Machine-learning estimates, not calculations

[surrogate r2SCAN+rVV10] film of InPS4(100) on gadolinium orthogallate (110): work of separation = 0.62 J/m²
[surrogate r2SCAN+rVV10] film of Ca2ZnN2(001) on barium tungstate (001): work of separation = 0.6 J/m²
[surrogate r2SCAN+rVV10] P6/mmm ScB2(10-11) on Cmc21 Si2N2O(010) (remark: this method failed a lab check: work of separation): work of separation = 2.7 J/m²
[surrogate r2SCAN+rVV10] Immm K2PtS2(001) on P41212 SiO2(001): work of separation = 0.88 J/m²
[surrogate r2SCAN+rVV10] film of cobalt monoboride (110) on lanthanum monosulfide (100): work of separation = 2.5 J/m²
[surrogate r2SCAN+rVV10] film of gold(110) on titanium disilicide (021) (Cmcm): work of separation = 2.59 J/m²
[surrogate r2SCAN+rVV10] film of ruthenium dioxide (101) on SrZnF4(101) (remark: this method failed a lab check: work of separation): work of separation = 0.99 J/m²
[surrogate r2SCAN+rVV10] film of NbPd3(112) on magnesium titanate (01-12) (remark: this method failed a lab check: work of separation): work of separation = 2.25 J/m²
[surrogate r2SCAN+rVV10] P6/mmm VB2(10-11) on P63/mmc Ti2GaN(0001): work of separation = 4.96 J/m²
[surrogate r2SCAN+rVV10] P-3m1 Sm2O2Se(01-11) on Cmcm InI(001): work of separation = 0.41 J/m²
[surrogate r2SCAN+rVV10] film of indium(110) on sodium iodide (110) (remark: this method failed a lab check: work of separation): work of separation = 0.26 J/m²
[surrogate r2SCAN+rVV10] film of tantalum digermanide (10-11) on ferroelectric orthorhombic zirconia(100) (remark: this method failed a lab check: work of separation): work of separation = 1.29 J/m²